## LuY22MoSe24S24 in P1
ML-HSEsol results
predicted band gap E_g: 1.6 eV

## ZnSi2 in P-3m1, No. 164
ML-HSE06 results
predicted band gap E_g: 0.0 eV

## SrCe2NpN5 in Immm, No. 71
ML-HSE06 results
predicted band gap E_g: 1.6 eV

## Si9O17 in P31, No. 144
ML-DD-r²SCANH results
predicted band gap E_g: 6.9 eV

## DyVO4 in I41/a
ML-HSE06 results
remark: 4f levels left out
predicted band gap E_g: 4.3 eV

## Ba5Ca5Tl8Te8S14 in C2/m
ML-HSE06 results
predicted band gap E_g: 1.1 eV

## FrNa2NbS4 in I-42m, No. 121
ML-HSE06 results
predicted band gap E_g: 3.2 eV

## K7Ni5B5H10 in P321, No. 150
ML-HSE06 results
predicted band gap E_g: 1.5 eV

## V4S9Br4 in P4/nmm, No. 129
ML-HSE06 results
predicted band gap E_g: 1.9 eV

## ordered ZnSn2.5Ge0.5 in Pbam, No. 55
ML-HSE06 results
predicted band gap E_g: 0.0 eV

## KNaSn2I6 in R3
ML-HSE06 results
predicted band gap E_g: 2.0 eV

## K14YTcSi4O20 in I-4, No. 82
ML-HSE06 results
predicted band gap E_g: 2.0 eV

## Sr7Ge8PbS16 in P212121, No. 19
ML-HSE06 results
predicted band gap E_g: 2.5 eV

## AgLaGeO5 in P-1, No. 2
ML-HSE06 results
predicted band gap E_g: 2.2 eV

## BaCd2Se3 in Immm, No. 71
ML-G0W0 with spin-orbit coupling results
predicted band gap E_g: 1.7 eV

## Tl2CdSnCl6 in R-3, No. 148
ML-HSE06 results
predicted band gap E_g: 3.0 eV

## Ba3SiO in C2/c, No. 15
ML-HSE06 results
predicted band gap E_g: 0.5 eV

## PtTeBrCl in P21/m
ML-HSE06 results
predicted band gap E_g: 1.2 eV

## ordered Rb2CdBr3.5Cl0.5 in I4/mmm, No. 139
ML-HSE06 results
predicted band gap E_g: 3.4 eV

## HgAl4As4Te in P21
ML-HSE06 results
predicted band gap E_g: 2.0 eV

## KTl5O3 in P2/m, No. 10
ML-HSE06 results
predicted band gap E_g: 1.0 eV

## LiCdAlAs2 in Cmc21, No. 36
ML-HSE06 results
predicted band gap E_g: 1.6 eV

## Li6Nb5SbF36 in P3, No. 143
ML-HSE06 results
predicted band gap E_g: 7.1 eV

## Ca3Mg2Si4 in C2/m, No. 12
ML-HSE06 results
predicted band gap E_g: 0.0 eV